Surrogate-model predictions

At the estimated DFT-HSE06 level, the C$_{O}$–Lu$_{Si}$ complex in quartz (SiO$_{2}$) [P3$_{2}$21, no. 154] (remark: shallow levels aren't counted) shows a (−1/−2) level relative to the valence band maximum of 5.75 eV.

According to estimated DFT-HSE06, the S$_{N}$–F$_{i}$ complex in wurtzite GaN has an E$_{bind}$ (neutral defects, isolated defects minus complex) of 3.19 eV.

At the ML-predicted DFT-HSE06 level, the La$_{Al}$–W$_{Al}$ complex in alpha-Al$_{2}$O$_{3}$ [R-3c, no. 167] shows an E$_{bind}$ (La$_{Al}^{0}$ + W$_{Al}^{-3}$ ⇌ (La$_{Al}$-W$_{Al}$)$^{-3}$, isolated defects minus complex) of 0.79 eV.

At the ML-predicted DFT-r2SCAN level, Mn$_{i}$ migration in 4H-SiC (charge state 0) shows a migration barrier of 2.51 eV.